Calculated results with some random noise added

molybdenite (molybdenum disulfide) [P6_3/mmc, no. 194], C substitutional on S neighboring a W substitutional on Mo by approximate HSE06 hybrid DFT -> complex binding energy for Fermi energy at the valence band edge (energy released on pairing) -0.33 eV
calcium fluoride [Fm-3m, no. 225], La substitutional on Ca neighboring an Y substitutional on Ca by approximate HSE06 hybrid DFT -> complex binding energy for La_Ca^{0} + Y_Ca^{+} → (La_Ca-Y_Ca)^{+} (energy released on pairing) 0.11 eV
cubic indium oxide, C substitutional on O neighboring a C substitutional on O by approximate HSE06 hybrid DFT (remark: C_O–C_O(+8) is lower with its parts further apart; C_O–C_O(+8) may not be converged; C_O(+6) may not be converged; a level of C_O–C_O may be missing) -> complex binding energy for Fermi level at the host's own trapped hole's level (energy released on pairing) -9.1 eV
diamond-cubic Ge [Fd-3m], Bi on Ge's site next to In on Ge's site by approximate HSE06 hybrid DFT -> complex binding energy for neutral pair from neutral constituents (energy released on pairing) 1.53 eV
w-aluminum nitride, Ca substitutional on Al neighboring a H interstitial by approximate HSE06 hybrid DFT -> complex binding energy for Ca_Al^{0} + H_i^{+} → (Ca_Al-H_i)^{+} (energy released on pairing) 0.94 eV
beta-Ga2O3 [C2/m], F on O's site next to Zn on Ga's site by approximate HSE06 hybrid DFT -> complex binding energy for neutral pair from neutral constituents (energy released on pairing) 3.86 eV
α-alumina [R-3c, no. 167], C substitutional on O neighboring a Mg substitutional on Al by approximate HSE06 hybrid DFT -> complex binding energy for C_O^{2+} + Mg_Al^{-} → (C_O-Mg_Al)^{+} (energy released on pairing) 1.07 eV
diamond cubic silicon [Fd-3m, no. 227], substitutional Bi atom neighboring a substitutional C atom by approximate HSE06 hybrid DFT -> complex binding energy for Fermi energy at the valence band edge (energy released on pairing) -0.52 eV
ferroelectric orthorhombic hafnium oxide, Al substitutional on Hf neighboring a La substitutional on Hf by approximate HSE06 hybrid DFT (remark: the host may rearrange around Al_Hf–La_Hf(0)) -> complex binding energy for neutral pair from neutral constituents (energy released on pairing) 1.58 eV
monoclinic zirconia [P2_1/c, no. 14], Ca substitutional on Zr neighboring a Si substitutional on Zr by approximate HSE06 hybrid DFT (remark: the host may rearrange around Ca_Zr–Si_Zr(0); the host may rearrange around Ca_Zr(0)) -> complex binding energy for Ca_Zr^{0} + Si_Zr^{0} → (Ca_Zr-Si_Zr)^{0} (energy released on pairing) 1.1 eV
rutile SnO2 [P42/mnm], Ga on Sn's site next to Ga on Sn's site by approximate HSE06 hybrid DFT (remark: the host may rearrange around Ga_Sn–Ga_Sn(+1)) -> complex binding energy for Ga_Sn^{0} + Ga_Sn^{+} → (Ga_Sn-Ga_Sn)^{+} (energy released on pairing) 0.41 eV
cubic Sc2O3 [Ia-3], N on O's site next to interstitial H by approximate HSE06 hybrid DFT -> complex binding energy for neutral pair from neutral constituents (energy released on pairing) 4.79 eV
hexagonal lanthanum oxide [P-3m1, no. 164], Y substitutional on La neighboring a Zr substitutional on La by approximate HSE06 hybrid DFT (remark: a level of Zr_La(0) may be missing) -> complex binding energy for neutral pair from neutral constituents (energy released on pairing) 0.26 eV
hexagonal boron nitride, B on the N site neighboring a Mg substitutional on B by approximate HSE06 hybrid DFT -> complex binding energy for B_N^{0} + Mg_B^{0} → (B_N-Mg_B)^{0} (energy released on pairing) 3.85 eV
HZO [Pc, no. 7], Si substitutional on Hf neighboring a Ta substitutional on Hf, an ordered alloy by approximate HSE06 hybrid DFT -> complex binding energy for Si_Hf^{0} + Ta_Hf^{+} → (Si_Hf-Ta_Hf)^{+} (energy released on pairing) 0.68 eV
zinc-blende GaAs [F-43m], Ga on As's site next to Sn on Ga's site by approximate HSE06 hybrid DFT (remark: Ga_As–Sn_Ga(0) can rearrange into a lower defect) -> complex binding energy for Ga_As^{-} + Sn_Ga^{+} → (Ga_As-Sn_Ga)^{0} (energy released on pairing) 1.03 eV